Approximate values from a learned model for known or invented materials (not simulated directly)

formula; symmetry; functional; result
monoclinic As2SeS2; C2/c; ML-DFT-r2SCAN; direction-averaged coefficient of linear thermal expansion (CLTE) at 300 K 18 ×10⁻⁶ K⁻¹
rhombohedral Ca3ZrCuAs3; R-3m; ML-DFT-r2SCAN; direction-averaged coefficient of linear thermal expansion (CLTE) at 300 K 15 ×10⁻⁶ K⁻¹
orthorhombic Ho4PtSi3; Pmm2; ML-r2SCAN, quasi-harmonic to first order; average linear CTE at 300 K (r2SCAN) 10 ×10⁻⁶ K⁻¹
Ag2ZnGeTe4; I-4; ML-r2SCAN, quasi-harmonic to first order; average linear CTE at 300 K (r2SCAN) 8 ×10⁻⁶ K⁻¹
monoclinic Sr3Al3SbSi2O14; P21/c; ML-DFT-r2SCAN; direction-averaged coefficient of linear thermal expansion (CLTE) at 300 K 6 ×10⁻⁶ K⁻¹
Cr3N4; R3m; ML-r2SCAN, quasi-harmonic to first order; average linear CTE at 300 K (r2SCAN) 6 ×10⁻⁶ K⁻¹
A15 Ti3Sb; -; ML-r2SCAN, quasi-harmonic to first order; average linear CTE at 300 K (r2SCAN) 10 ×10⁻⁶ K⁻¹
orthorhombic CsDyHgTe3; Cmcm; ML-r2SCAN+rVV10, quasi-harmonic to first order; average linear CTE at 300 K (r2SCAN) 21 ×10⁻⁶ K⁻¹
Fe5ZnB2; I4/mcm; ML-DFT-r2SCAN; direction-averaged coefficient of linear thermal expansion (CLTE) at 300 K 11 ×10⁻⁶ K⁻¹
V5Zn2Cu5O20; Amm2; ML-r2SCAN, quasi-harmonic to first order; average linear CTE at 300 K (r2SCAN) 5 ×10⁻⁶ K⁻¹
tetragonal Sc2IrO6; P42/mnm; ML-r2SCAN, quasi-harmonic to first order; average linear CTE at 300 K (r2SCAN) 4 ×10⁻⁶ K⁻¹
orthorhombic Sr2PtGe; Amm2; ML-DFT-r2SCAN; direction-averaged coefficient of linear thermal expansion (CLTE) at 300 K 15 ×10⁻⁶ K⁻¹
cubic Mg4Be4Te7Rh; Fm-3m; ML-DFT-r2SCAN; direction-averaged coefficient of linear thermal expansion (CLTE) at 300 K 13 ×10⁻⁶ K⁻¹
cubic ordered RuSi0.5Ge0.5; Fm-3m; ML-DFT-r2SCAN; direction-averaged coefficient of linear thermal expansion (CLTE) at 300 K 10 ×10⁻⁶ K⁻¹
monoclinic Cu5As2O10; C2/c; ML-DFT-r2SCAN; direction-averaged coefficient of linear thermal expansion (CLTE) at 300 K 9 ×10⁻⁶ K⁻¹
tetragonal Ba9Mg4N; I4/m; ML-r2SCAN, quasi-harmonic to first order; average linear CTE at 300 K (r2SCAN) 20 ×10⁻⁶ K⁻¹
orthorhombic PrBi3B4O12; Pnma; ML-r2SCAN+rVV10, quasi-harmonic to first order; average linear CTE at 300 K (r2SCAN) 7 ×10⁻⁶ K⁻¹
tetragonal MnRh4Zn2Sn; P4/mmm; ML-r2SCAN, quasi-harmonic to first order; average linear CTE at 300 K (r2SCAN) 11 ×10⁻⁶ K⁻¹
CsKS; C2; ML-r2SCAN+rVV10, quasi-harmonic to first order; average linear CTE at 300 K (r2SCAN) 28 ×10⁻⁶ K⁻¹
monoclinic Ag2ScSbO5; C2/c; ML-r2SCAN, quasi-harmonic to first order; average linear CTE at 300 K (r2SCAN) 5 ×10⁻⁶ K⁻¹
Ge3As2Te6; P63mc; ML-r2SCAN+rVV10, quasi-harmonic to first order; average linear CTE at 300 K (r2SCAN) 17 ×10⁻⁶ K⁻¹
hexagonal RhBiO3; P63/m; ML-r2SCAN, quasi-harmonic to first order; average linear CTE at 300 K (r2SCAN) 6 ×10⁻⁶ K⁻¹
tetragonal ScAlBi2; P4/nmm; ML-r2SCAN+rVV10; direction-averaged coefficient of linear thermal expansion (CLTE) at 300 K 16 ×10⁻⁶ K⁻¹
tetragonal Zr2NiGa4; P-4m2; ML-r2SCAN+rVV10, quasi-harmonic to first order; average linear CTE at 300 K (r2SCAN) 11 ×10⁻⁶ K⁻¹